Formula  Functional  Remark  Modulus of elasticity [GPa]
amorphous cobalt-gallium-nickel-boron (38 at.% Co, 22 at.% Ga, 11 at.% Ni and 29 at.% B)  ML-r²SCAN  a learned potential made the glass; the modulus is about 15% above a fully relaxed glass's  160
melt-quenched amorphous In22.2Zn11.6Ca10.7O55.6  ML-r2SCAN+rVV10  a learned potential made the glass  94
melt-quenched amorphous silicon-selenium-sulfur (21 at.% Si, 28 at.% Se and 51 at.% S)  ML-r2SCAN+rVV10  a learned potential made the glass  10.8
melt-quenched amorphous Mg29.8K13.2P5.9O51.1  ML-r2SCAN+rVV10  a learned potential made the glass  66
melt-quenched amorphous zirconium-tungsten-nitrogen (68 at.% Zr, 7 at.% W and 25 at.% N)  ML-r²SCAN  a learned potential made the glass; the modulus is about 15% above a fully relaxed glass's  130
melt-quenched amorphous Ge25.2Ga9.8O65  ML-r2SCAN+rVV10  a learned potential made the glass  55
amorphous hafnium-sodium-titanium (58 at.% Hf, 25 at.% Na and 17 at.% Ti)  ML-r²SCAN  a learned potential made the glass; the modulus is about 15% above a fully relaxed glass's  47.8
amorphous Zn68Zr32 oxide  ML-r2SCAN+rVV10  a learned potential made the glass  105
amorphous Y39Pt35Si26 oxide  ML-r2SCAN+rVV10  a learned potential made the glass  88
melt-quenched amorphous aluminum-titanium-nitrogen (63 at.% Al, 4 at.% Ti and 33 at.% N, density 2.116 g/cm³)  ML-r2SCAN+rVV10  a learned potential made the glass  148
amorphous Fe54Nb19Si19P8  ML-r²SCAN  a learned potential made the glass; the modulus is about 15% above a fully relaxed glass's  160
melt-quenched amorphous iron-phosphorus (18 at.% Fe and 82 at.% P)  ML-r²SCAN  a learned potential made the glass; the modulus is about 15% above a fully relaxed glass's  96
melt-quenched amorphous Si20.1Ba9.7Y4.5Zr3O62.7  ML-r2SCAN+rVV10  a learned potential made the glass  65
amorphous Ti46Ge35Ta19 oxide  ML-r2SCAN+rVV10  a learned potential made the glass  83
amorphous Ti86Pb14 oxide  ML-r2SCAN+rVV10  a learned potential made the glass  101
melt-quenched amorphous tin-arsenic-antimony-tellurium (9 at.% Sn, 48 at.% As, 11 at.% Sb and 32 at.% Te)  ML-r2SCAN+rVV10  a learned potential made the glass  26.0